Estimated by a model fitted to DFT

At the estimated r2SCAN+rVV10 level, I4/mcm Co2B(101) on Fd-3m PrPt2(110) shows a work of separation of 3.5 J m⁻².

At the estimated r2SCAN+rVV10 level, the body-centered cubic W(110)/M-GdNbO4(010) interface (remark: this method failed a lab check: work of separation) shows a work of separation of 1.6 J m⁻².

According to estimated r2SCAN+rVV10, the cubic ScAl3(111)/rhombohedral Sb2Te3(0001) interface (remark: this method failed a lab check: work of separation) has a work of separation of 0.78 J m⁻².

According to estimated r2SCAN+rVV10, Cmcm CrB(010) on P-3m1 Li2CeP2(0001) (remark: this method failed a lab check: work of separation) has a work of separation of 2.13 J m⁻².

At the estimated r2SCAN+rVV10 level, the tetragonal LaCuOSe(102)/cubic BaZrO3(100) interface shows a work of separation of 0.95 J m⁻².

According to estimated r2SCAN+rVV10, the hexagonal HfB2(10-11)/orthorhombic YSi(010) interface has a work of separation of 2.86 J m⁻².

At the estimated r2SCAN+rVV10 level, Al2O3(0001) (corundum structure) covered by CuPd(110) (remark: this method failed a lab check: a work of adhesion's change between two substrates) shows a work of separation of 1.39 J m⁻².

At the estimated r2SCAN+rVV10 level, the cubic ScPt3(100)/orthorhombic PtF4(010) interface (remark: this method failed a lab check: work of separation) shows a work of separation of 4.29 J m⁻².

According to estimated r2SCAN+rVV10, B-terminated ScB2(0001) (aluminium diboride type) covered by Sc(0001) (remark: this method has passed no lab check, and failed one on pairs that react) has a work of separation of 7.32 J m⁻².

According to estimated r2SCAN+rVV10, the hexagonal LaCu2(10-10)/tetragonal Cs2HgO2(101) interface (remark: this method failed a lab check: work of separation) has a work of separation of 1.78 J m⁻².

According to estimated r2SCAN+rVV10, the hexagonal LiPd(10-11)/hexagonal YCu5(10-10) interface has a work of separation of 2.39 J m⁻².

At the estimated r2SCAN+rVV10 level, Fd-3m Ti2C(111) on Pm-3m SrMg(111) shows a work of separation of 2.4 J m⁻².